Estimates for ideal, clean interfaces

Crystal; Method; Remark; Result
Fm-3m Ac(111) on Cmc21 MoP2(111); ML-predicted r2SCAN+rVV10; -; work of separation (WoS) 2.71 J m-2
orthorhombic Pd2B(110)/cubic niobium-germanium(111); ML-predicted r2SCAN+rVV10; -; work of separation (WoS) 3.52 J m-2
cubic CoGa(110)/tetragonal lead chlorofluoride (001); ML-predicted r2SCAN+rVV10; this method failed a lab check: work of separation; work of separation (WoS) 0.4 J m-2
cubic ceria(111)/rhombohedral ZnPdF6(0001); ML-predicted r2SCAN+rVV10; -; work of separation (WoS) 0.86 J m-2
P21/m MoTe2(001) on P-31m CaSb2O6(10-11); ML-predicted r2SCAN+rVV10; this method failed a lab check: work of separation; work of separation (WoS) 0.31 J m-2
Fddd TiSi2(001) on Pn-3m Cu2O(110); ML-predicted r2SCAN+rVV10; this method failed a lab check: work of separation; work of separation (WoS) 2.56 J m-2
zirconia(001) (baddeleyite structure) with a lithium(110) overlayer; ML-predicted r2SCAN+rVV10; this method failed a lab check: a work of adhesion's change between two substrates; interfacial cleavage energy 1.47 J m-2
cubic cobalt disilicide (111)/orthorhombic Cu2SnTe3(101); ML-predicted r2SCAN+rVV10; -; work of separation (WoS) 1.52 J m-2